Estimates for ideal, clean interfaces

formula; theory; remark; work of separation [J/m²]
YAg(110) grown on Na2Te(110); ML-predicted r2SCAN+rVV10; this method failed a lab check: work of separation; 1.08
Cu(100) grown on Ir3Si(001); ML-predicted r2SCAN+rVV10; -; 4.75
TmIn3(110) grown on cubic GaN(110); ML-predicted r2SCAN+rVV10; this method failed a lab check: work of separation; 2.14
Ce(111) bonded to YF3(010) (β-YF3 structure); ML-predicted r2SCAN+rVV10; this method failed a lab check: a work of adhesion's change between two substrates; 0.74
Fm-3m Pb(111) on R-3m TlBiTe2(0001); ML-predicted r2SCAN+rVV10; this method failed a lab check: work of separation; 0.41
KAgO(101) grown on MgNb2O6(100); ML-predicted r2SCAN+rVV10; -; 1.27
MgSe2(110) grown on TmNiSb(110); ML-predicted r2SCAN+rVV10; -; 1.88
YRh2(111) grown on ScPt(111); ML-predicted r2SCAN+rVV10; -; 3.3
PrH2(111) grown on YCu5(0001); ML-predicted r2SCAN+rVV10; -; 1.88
ThO2(111) grown on RuSi(100); ML-predicted r2SCAN+rVV10; -; 1.39
Ho2O2Se(01-11) grown on Cu2ZnGeS4(001); ML-predicted r2SCAN+rVV10; -; 0.63
P4/mbm Ta3B2(100) on Fm-3m RbF(100); ML-predicted r2SCAN+rVV10; this method failed a lab check: work of separation; 0.69